{"formula": "MgNbIn5Ag3", "sg": "Cm", "xc": "ML-r2SCAN", "formation energy [eV/atom]": -0.03}
{"formula": "monoclinic Al13 Co4 Ta4 Tc8 Zn5", "sg": "Pm, No. 6", "xc": "ML-r2SCAN", "formation energy [eV/atom]": -0.37}
{"formula": "orthorhombic Ir1 Mg6", "sg": "Cmcm, No. 63", "case": "neutral point defect V_Mg, magnesium-rich environment", "xc": "ML-r2SCAN", "formation energy [eV]": 0.99}
{"formula": "Sr(111) coating on BaWO4(101)", "xc": "ML-r²SCAN+rVV10", "remark": "this method failed a lab check", "work of separation [J/m²]": 0.63}
{"formula": "trigonal Be1 Mn1 O6 Te1", "sg": "P312, No. 149", "xc": "ML-r²SCAN+U", "bulk modulus [GPa]": 189}
{"formula": "AgCoO2(10-10) [P6_3/mmc] on MgTe2(110) [Pa-3]", "xc": "ML-r²SCAN+rVV10", "remark": "this method failed a lab check", "work of separation [J/m²]": 0.93}
{"formula": "monolayer BiOI on AuIn2(111)", "xc": "ML-r²SCAN+rVV10 with HSE06 band edges", "remark": "this method failed a lab check", "electron barrier [eV]": -0.44}
{"formula": "single-layer TiS3 supported on As(0001)", "xc": "ML-r²SCAN+rVV10 with HSE06 band edges", "remark": "this method failed a lab check", "electron barrier [eV]": 0.28}
{"formula": "Rb4Na3Ti5O3F25", "sg": "P21/c", "xc": "ML-HSE06", "predicted band gap [eV]": 4.56}
{"formula": "a-GeO2-TiO2-Sc2O3 (molar ratio 74.9:18.2:7)", "xc": "ML-HSE06", "remark": "a learned potential made the glass", "predicted gap with tail states [eV]": 4.65}
{"formula": "orthorhombic Pd4 Si6 Y5", "sg": "Immm, No. 71", "xc": "ML-r2SCAN", "mean linear thermal expansion at 300 K [ppm/K]": 10.4}
{"formula": "Ga0.25Al0.75P/AlP heterostructure on a (001) InP substrate", "xc": "ML-HSE06+SOC", "remark": "this method failed a lab check", "electron barrier from the first layer into the second [eV]": -0.05}
{"formula": "tetragonal Be4 Cu1", "sg": "I4/m, No. 87", "xc": "ML-r2SCAN", "resistivity at 300 K [μΩ cm]": 6.2}
{"formula": "Bi79As21 metallic glass", "xc": "ML-r²SCAN+rVV10", "remark": "a learned potential made the glass", "density [g/cm³]": 7.35}
{"formula": "Cd15GeTe15", "sg": "Pnnm", "case": "(210) surface", "xc": "an ML model of the study of adsorption in HSE06+D4 (starting from r²SCAN's structures)", "adsorption energy of S by HSE06+D4 [eV]": -0.07}
{"formula": "MgAu contact on CdZnTe2(001)", "xc": "ML-r²SCAN with HSE06 band edges", "remark": "this method failed a lab check", "electron barrier [eV]": 0.45}
{"formula": "rhombohedral Cu6 O12 W1", "sg": "R-3, No. 148", "case": "point defect Ti_O", "xc": "ML-r²SCAN with HSE06 band edges", "remark": "further charges may be stable", "transition level above valence band (0/-1) [eV]": 1.45}
{"formula": "tetragonal Be4 S1 Se6 Si10", "sg": "I4/m, No. 87", "case": "temperature: 300", "xc": "ML-r²SCAN+rVV10", "mean lattice thermal conductivity with one isotope of each element at 300 K by the Boltzmann equation in r2SCAN [W/(m K)]": 23.5}
{"formula": "Na2S(110) [Fm-3m]/RbCaF3(100) [Pm-3m] junction", "xc": "ML-r²SCAN+rVV10 with HSE06 band edges", "valence offset (film less substrate) [eV]": 4.18}
{"formula": "monoclinic Co3 Fe4 Mo2 Sr3 Zn3", "sg": "C2/m, No. 12", "xc": "ML-r2SCAN", "plasma frequency [eV]": 1.99}
{"formula": "AgMg(110) on Si3N4(0001) (α-silicon nitride structure)", "xc": "ML-r²SCAN+rVV10", "remark": "this method failed a lab check", "work of separation [J/m²]": 1.75}
{"formula": "cubic In1 Mg1 Y2(110) surface", "sg": "Fm-3m, No. 225", "xc": "an ML model of the study of adsorption in HSE06 (starting from r²SCAN's structures)", "adsorption energy of H by HSE06 [eV]": -1.13}
{"formula": "a-Ta2O5-HfO2-ZrO2 (molar ratio 42.9:40:17.1)", "xc": "ML-r²SCAN+rVV10", "remark": "a learned potential made the glass", "Young's modulus [GPa]": 109}
{"formula": "cubic Mg1 O1", "sg": "Fm-3m, No. 225", "case": "point defect Sc_Mg", "xc": "ML-r²SCAN with HSE06 band edges", "remark": "further charges may be stable", "transition level above valence band (0/-1) [eV]": 6.61}
{"formula": "monolayer GaTe on Bi(0001)", "xc": "ML-r²SCAN+rVV10 with HSE06 band edges", "remark": "this method failed a lab check", "electron barrier [eV]": 0.44}
{"formula": "a-Si0.54Ti0.32Sc0.14O1.33N0.4", "xc": "ML-r2SCAN", "remark": "a learned potential made the glass", "predicted gap with tail states [eV]": 2.24}
{"formula": "monoclinic In1 O14 Pb3 Ru4(10-1) surface", "sg": "C2, No. 5", "xc": "ML-RPBE", "adsorption energy of Cl by RPBE [eV]": -0.27}
{"formula": "Ta3Ti on amorphous HfO2 with 2 O/nm² between them", "xc": "ML-r2SCAN", "remark": "a learned potential made the glass; this method failed a lab check", "effective work function [eV]": 3.75}
{"formula": "CuSbS2(001) [Pnma]/Cu2CdGeS4(010) [Pmn2_1] junction", "xc": "ML-r²SCAN+rVV10 with HSE06 band edges", "valence offset (film less substrate) [eV]": 0.20}
{"formula": "trigonal Ba1 La3 Te2", "sg": "P-3m1, No. 164", "xc": "ML-r²SCAN+rVV10", "bulk modulus [GPa]": 38.6}
{"formula": "BeO(11-20) [P6_3mc]/MgAl2O4(110) [Fd-3m] junction", "xc": "ML-r²SCAN+rVV10 with HSE06 band edges", "valence offset (film less substrate) [eV]": -0.22}
{"formula": "triclinic Cs12 O40 P10 Pd5 Rb8", "sg": "P-1, No. 2", "xc": "ML-HSE06", "formation energy [eV/atom]": -2.01}